Estimated by a model fitted to DFT

With ML-estimated r2SCAN+rVV10, we obtain for fcc Cu (110) covered by tetragonal Mo₅Si₃ (101) an ideal work of separation of 3.57 J/m2.

Calculations on cubic LaCd (110) covered by cubic Co₂MnSi (111) with ML-estimated r2SCAN+rVV10 yield an ideal work of separation of 3.12 J/m2.

Calculations on F-43m BAs(111)A on I41/amd ScPO4(100) with ML-estimated r2SCAN+rVV10 yield an ideal work of separation of 0.58 J/m2.

Calculations on hexagonal LiPd (0001) covered by cubic YH₂ (111) with ML-estimated r2SCAN+rVV10 yield an ideal work of separation of 2.54 J/m2.

With ML-estimated r2SCAN+rVV10, we obtain for rhombohedral RbErS₂ (101̄4) covered by cubic SnF₃ (110) an ideal work of separation of 0.61 J/m2.

With ML-estimated r2SCAN+rVV10, we obtain for rhombohedral SbI₃ (101̄1) covered by β′-TaRu (101) (remark: this method failed a lab check: work of separation) an ideal work of separation of 2.03 J/m2.

With ML-estimated r2SCAN+rVV10, we obtain for a Li (110) coating on Sn-ended Zr₂SnC (0001) (remark: this method has passed no lab check, and failed one on pairs that react) an ideal work of separation of 2.29 J/m2.

With ML-estimated r2SCAN+rVV10, we obtain for orthorhombic Pd₃S (111) covered by orthorhombic Nb₃B₄ (001) an ideal work of separation of 4.6 J/m2.

Calculations on P63mc Ru7B3(0001) on Fm-3m K2O(111) with ML-estimated r2SCAN+rVV10 (remark: this method failed a lab check: work of separation) yield an ideal work of separation of 0.84 J/m2.

Calculations on rhombohedral SmSI (0001) covered by hexagonal Si₃N₄ (0001) with ML-estimated r2SCAN+rVV10 yield an ideal work of separation of 0.56 J/m2.

With ML-estimated r2SCAN+rVV10, we obtain for cubic GaAs (110) covered by tetragonal NbP (101) (remark: this method failed a lab check: work of separation) an ideal work of separation of 1.45 J/m2.

Calculations on hexagonal Si₃N₄ (101̄0) covered by bcc Cr (100) with ML-estimated r2SCAN+rVV10 (remark: this method failed a lab check: work of separation) yield an ideal work of separation of 3.15 J/m2.

With ML-estimated r2SCAN+rVV10, we obtain for cubic SrS (100) covered by L21 Co₂FeAl (110) (remark: this method failed a lab check: work of separation) an ideal work of separation of 0.77 J/m2.

With ML-estimated r2SCAN+rVV10, we obtain for rhombohedral KErS₂ (101̄4) covered by orthorhombic BaMgF₄ (010) an ideal work of separation of 0.66 J/m2.

Calculations on CsCl-type TlCl (110) covered by NaCl-type LiH (100) with ML-estimated r2SCAN+rVV10 yield an ideal work of separation of 0.34 J/m2.

Calculations on P3121 BaZnO2(10-10) on I-42d ZnSnAs2(101) with ML-estimated r2SCAN+rVV10 yield an ideal work of separation of 0.91 J/m2.

With ML-estimated r2SCAN+rVV10, we obtain for Pnma LaInO3(100) on R-3m NaLuS2(10-14) an ideal work of separation of 1.07 J/m2.

Calculations on I4/mcm Cr5B3(101) on P-4m2 Si3Ge(110) [diamond structure (100)] with ML-estimated r2SCAN+rVV10 (remark: this method failed a lab check: work of separation) yield an ideal work of separation of 3.92 J/m2.

Calculations on rhombohedral RbSmSe₂ (0001) covered by hexagonal WS₂ (0001) with ML-estimated r2SCAN+rVV10 yield an ideal work of separation of 0.28 J/m2.

With ML-estimated r2SCAN+rVV10, we obtain for rhombohedral Sr₂NBr (101̄4) covered by fluorite-type DyH₂ (111) (remark: this method failed a lab check: work of separation) an ideal work of separation of 0.6 J/m2.

With ML-estimated r2SCAN+rVV10, we obtain for hexagonal Al₅C₃N (0001) covered by cubic YP (100) (remark: this method failed a lab check: work of separation) an ideal work of separation of 0.84 J/m2.

Calculations on orthorhombic CaBr₂ (010) covered by TiSi₂ (010) (Cmcm) with ML-estimated r2SCAN+rVV10 (remark: this method failed a lab check: work of separation) yield an ideal work of separation of 0.6 J/m2.

With ML-estimated r2SCAN+rVV10, we obtain for a NiAl (110) coating on VSi₂ (0001) (remark: this method has passed no lab check, and failed one on pairs that react) an ideal work of separation of 3.3 J/m2.

Calculations on Cc BiScO3(010) on P-4m2 InGaP2(112) [zincblende (110)] with ML-estimated r2SCAN+rVV10 yield an ideal work of separation of 1.1 J/m2.

Calculations on P4/mmm TiAl(101) on Fm-3m Cu(100) with ML-estimated r2SCAN+rVV10 yield an ideal work of separation of 3.7 J/m2.

With ML-estimated r2SCAN+rVV10, we obtain for cubic BaSe (100) covered by α-V₃S (110) (remark: this method failed a lab check: work of separation) an ideal work of separation of 0.87 J/m2.

With ML-estimated r2SCAN+rVV10, we obtain for hexagonal Cd (101̄0) covered by bcc Na (110) an ideal work of separation of 0.85 J/m2.

Calculations on cubic LaNi₂ (100) covered by marcasite-type NiSb₂ (010) with ML-estimated r2SCAN+rVV10 yield an ideal work of separation of 2.78 J/m2.

Calculations on Cmcm ZrSi2(001) on P4/mbm Hf3Ge2(100) with ML-estimated r2SCAN+rVV10 yield an ideal work of separation of 3.81 J/m2.

With ML-estimated r2SCAN+rVV10, we obtain for Pm-3m ScPd3(100) on Pm-3n Nb3Pt(100) an ideal work of separation of 4.11 J/m2.

Calculations on trigonal IrGe₄ (101̄1) covered by cubic Co₂MnGa (110) with ML-estimated r2SCAN+rVV10 yield an ideal work of separation of 2.73 J/m2.

With ML-estimated r2SCAN+rVV10, we obtain for cubic Rb₂PtCl₆ (111) covered by cubic Ge (111) an ideal work of separation of 0.55 J/m2.